Rough figures, taken from calculations and perturbed at random

beta-Si3N4 [P63/m], Hf on Si's site next to O on N's site | approximate HSE (remark: the host may rearrange around Hf_Si–O_N(-1)) | trap level Et − Ev (3−/1−) 4.36 eV
MgO (magnesium oxide), interstitial Sn diffusion, doubly positive | approximate HSE | 3D migration barrier 2.08 eV
monoclinic InGaZnO4 (IGZO) [P2/m], Zn–H complex (Zn(Ga)–H(i)), an ordered alloy | approximate HSE | trap level Et − Ev (0/1+) 0.65 eV
AlN (aluminum nitride), Be–Y complex (Be(Al)–Y(Al)) | approximate HSE | trap level Et − Ev (1−/0) 1.25 eV
Ge (germanium), Sb–F complex (Sb(Ge)–F(i)) | approximate HSE | binding energy Eb (energy cost of separating the pair) for Sb(Ge) (q = +1) + F(i) (q = -1) → (Sb(Ge)–F(i)) (q = 0) 1.11 eV
WC-type tantalum nitride, v(Ta)-mediated Cu(Ta) diffusion | approximate r²SCAN (remark: 2 of the search's elastic bands or relaxations gave no result, which could hide a lower path) | migration energy for two-dimensional diffusion in the (0 0 1) plane 2.47 eV
bixbyite indium oxide, interstitial S diffusion, doubly positive | approximate r²SCAN | 3D migration barrier 1.31 eV
beta-gallium oxide, Al–Ga complex (Al(Ga)–Ga(i)) | approximate HSE | binding energy Eb (energy cost of separating the pair) for Fermi level at the host's own trapped hole's level 0 eV